# Estimates from a network trained on simulations for real and hypothetical materials (not calculations)

Formula & Functional & Remark & Result \\
\hline
amorphous B0.7Ti0.3O1N0.43 on Ge & ML-r²SCAN with hybrid band edges & a learned potential made the glass; this method failed a lab check & conduction band offset (B$_{0.7}$Ti$_{0.3}$O$_1$N$_{0.43}$ minus Ge) 2.1 eV \\
1L-MoS$_2$ covered by Pr$_{0.8}$Mg$_{0.2}$O$_{1.4}$ & ML-r²SCAN with hybrid band edges & a learned potential made the glass; this method failed a lab check; 4f levels left out & conduction band offset (Pr$_{0.8}$Mg$_{0.2}$O$_{1.4}$ minus MoS$_2$) 3.5 eV \\
InAlAs$_2$ covered by B$_{0.5}$Si$_{0.5}$O$_{0.7}$N$_{0.7}$ & ML-r²SCAN with hybrid band edges & a learned potential made the glass; this method failed a lab check & conduction band offset (B$_{0.5}$Si$_{0.5}$O$_{0.7}$N$_{0.7}$ minus InAlAs$_2$) 3.1 eV \\
1L-WSe$_2$ covered by Ho$_{0.6}$Al$_{0.4}$O$_{1.5}$ & ML-r²SCAN with hybrid band edges & a learned potential made the glass; this method failed a lab check; 4f levels left out & conduction band offset (Ho$_{0.6}$Al$_{0.4}$O$_{1.5}$ minus WSe$_2$) 2.4 eV \\